Formula; Space group; System; Method; E_vac − E_F [eV]
LaPt3P; P4mm; (001) surface; ML-DFT (r2SCAN); 4.45